Estimated by a model fitted to DFT

{"compound": "GaP", "system": "defect pair of selenium incorporated on the phosphorus sublattice and potassium incorporated on the gallium sublattice", "method": "estimated HSE", "remark": "shallow levels aren't counted", "transition level above valence band (0/-1) [eV]": 0.5}
{"compound": "wurtzite AlN", "space_group": "P63mc", "system": "vacancy of Al next to interstitial N", "method": "estimated HSE", "remark": "shallow levels aren't counted", "transition level above valence band (+3/+2) [eV]": 0.18}
{"compound": "α-Al2O3", "space_group": "R-3c, No. 167", "system": "defect pair of a fluorine interstitial and lithium incorporated on the aluminum sublattice", "method": "surrogate HSE", "remark": "shallow levels aren't counted", "transition level above valence band (+1/0) [eV]": 0.72}
{"compound": "GaSb", "system": "defect pair of magnesium incorporated on the gallium sublattice and antisite gallium on the antimony sublattice", "method": "ML-HSE", "remark": "shallow levels aren't counted", "transition level above valence band (-2/-3) [eV]": 0.71}
{"compound": "monoclinic InGaZnO4", "space_group": "P2/m, No. 10", "system": "defect pair of antimony incorporated on the zinc sublattice and fluorine incorporated on the oxygen sublattice, alloy with ordered site occupancy", "method": "estimated HSE", "remark": "shallow levels aren't counted", "transition level above valence band (+4/+2) [eV]": 1.59}
{"compound": "GaN", "system": "defect pair of a native nitrogen interstitial and beryllium incorporated on the gallium sublattice", "method": "estimated HSE", "remark": "shallow levels aren't counted", "transition level above valence band (+2/+1) [eV]": 0.87}
{"compound": "rhombohedral perovskite LaAlO3", "system": "defect pair of tungsten incorporated on the lanthanum sublattice and manganese incorporated on the lanthanum sublattice", "method": "ML-HSE", "remark": "shallow levels aren't counted", "transition level above valence band (-1/-2) [eV]": 4.7}
{"compound": "ZnTe", "system": "defect pair of a hydrogen interstitial and hafnium incorporated on the zinc sublattice", "method": "surrogate HSE", "remark": "shallow levels aren't counted", "transition level above valence band (+3/+1) [eV]": 0.29}
{"compound": "orthorhombic HfO2", "space_group": "Pca2_1, No. 29", "system": "defect pair of yttrium incorporated on the hafnium sublattice and copper incorporated on the hafnium sublattice", "method": "ML-HSE", "remark": "shallow levels aren't counted", "transition level above valence band (+1/0) [eV]": 0.6}
{"compound": "InP", "system": "defect pair of a carbon interstitial and a phosphorus vacancy", "method": "estimated HSE", "remark": "shallow levels aren't counted", "transition level above valence band (+3/+2) [eV]": 0.01}
{"compound": "beta-Ga2O3", "space_group": "C2/m", "system": "Cd on Ga's site next to Mg on Ga's site", "method": "surrogate HSE", "remark": "shallow levels aren't counted", "transition level above valence band (-1/-2) [eV]": 1.51}
{"compound": "4H-SiC", "system": "defect pair of boron incorporated on the silicon sublattice and silver incorporated on the silicon sublattice", "method": "estimated HSE", "remark": "shallow levels aren't counted", "transition level above valence band (+1/0) [eV]": 0.02}